These calculated values have been blurred a little, so none is exact.

We report the approximate r²SCAN+rVV10 with HSE06 band edges valence offset (film less substrate) for Nb2O5(100)/Al6Ge5(10-11) as -3.55 eV.
The approximate r²SCAN+rVV10 with HSE06 band edges value of the valence offset (film less substrate) for Fm-3m CdO(100) on P2/c YTaO4(11-1) is about 0.82 eV.
The valence offset (film less substrate) obtained with approximate r²SCAN+rVV10 with HSE06 band edges for MgO(100)/t-ZrO2(001) is about 1.9 eV.
Turning to Sc2O3(110)/cubic C(110), the approximate r²SCAN+rVV10 with HSE06 band edges valence offset (film less substrate) amounts to about -2.32 eV.
In the approximate r²SCAN+rVV10 with HSE06 band edges description of I4/mcm SrS2(112) on P-4m2 Ga2AsP(001) [zincblende (100)], the valence offset (film less substrate) is -0.37 eV.
Next is Cu2HgGeS4(001)/SrBi2Ta2O9(100), where approximate r²SCAN+rVV10 with HSE06 band edges puts the valence offset (film less substrate) at about 2.92 eV.
The table lists the approximate r²SCAN+rVV10 with HSE06 band edges valence offset (film less substrate) for Sr3SiO(100)/InP(110) as about 0.87 eV.
Going by approximate r²SCAN+rVV10 with HSE06 band edges, the valence offset (film less substrate) for Th2N2Te(101)/Li2S(111) should be about 2.07 eV.
Within the approximate r²SCAN+rVV10 with HSE06 band edges approximation, the valence offset (film less substrate) for Cu3TaTe4(110)/CsCl(110) takes the value 2.85 eV.
The predicted valence offset (film less substrate) for MgAl2O4(100)/CaSe(100), using approximate r²SCAN+rVV10 with HSE06 band edges, is -2.1 eV.
With exchange and correlation described by approximate r²SCAN+rVV10 with HSE06 band edges, the valence offset (film less substrate) for I4/mmm Ba2SnO4(001) on F-43m ZnTe(110) is -1.89 eV.
For Pnma LaCrO3(110) on C2/c Ta2O5(100), approximate r²SCAN+rVV10 with HSE06 band edges gives the valence offset (film less substrate) as about 0.7 eV.
The table lists the approximate r²SCAN+rVV10 with HSE06 band edges valence offset (film less substrate) for ZnF2(110)/RbDyO2(0001) (remark: 4f levels left out) as about -5.38 eV.
We consider CuInSe2(103)/ScVO4(101), for which the approximate r²SCAN+rVV10 with HSE06 band edges valence offset (film less substrate) is 3.61 eV.
Approximate r²SCAN+rVV10 with HSE06 band edges predicts the valence offset (film less substrate) for P63mc BeO(11-20) on P-3m1 SrMg2Bi2(10-11) to be about -6.14 eV.
